Calculated results with some random noise added

1. w-aluminum nitride, complex of a Si-on-Al substitution and a S-on-N substitution: approximate hybrid DFT (HSE06) binding energy E_b (E_F at the VBM, energy released on pairing) -0.84 eV
2. 4H-silicon carbide, La diffusing interstitially, q = +3: approximate hybrid DFT (HSE06) migration energy barrier E_m parallel to the (0 0 1) plane 2.56 eV
3. polar orthorhombic hafnium oxide (Pca2₁), complex of a Ti-on-Hf substitution and a N-on-O substitution: approximate hybrid DFT (HSE06) binding energy E_b (N_O′ + Ti_Hf′′ + 2 e⁻ -> (N_O-Ti_Hf)′′′′′, energy released on pairing) -0.52 eV
4. monoclinic gallium oxide, complex of a Li-on-Ga substitution and an In-on-Ga substitution: approximate hybrid DFT (HSE06) (2−/−) CTL above the VBM 1.33 eV